Surrogate-model predictions for materials that may not exist:

We ran ML-r2SCAN+rVV10 on a ScAl3 (100)/Ir (111) junction (remark: this method failed a lab check) and found that its work of separation is 4.97 J/m².
When amorphous AlO1.39N0.07 is calculated with an ML model of a learned potential, the density is 2.96 g/cm³.
We ran ML-r2SCAN and r2SCAN+rVV10 on CdCl6Sn2 (C2/m) and found that its electronic permittivity is 4.11.
We ran ML-r²SCAN on MgRu4Si3 (Im-3m) and found that its bulk modulus is 249 GPa.